Approximate values from a learned model for known or invented materials (not calculations).

Ca2ZrTiN4 (space group P2/m) by ML-r²SCAN + SOC -> spin-splitting coefficient α for conduction electrons 0.0000 eV Å
HfCo₅As₂ (space group Immm) by ML-DFT (r2SCAN) -> smallest intraband plasma frequency 1.85 eV
Th₄Mn₂Ni₈Ca₃Si₃As₄N₄ (space group I4/mmm) by ML-DFT (r2SCAN) -> magnitude of the spin polarization at the Fermi level 0.4 %
Ti₄Mn₉Ge₂ (space group P6₃/mmc) by ML-DFT (r2SCAN) -> total magnetic moment per atom 0.002 μ_B/atom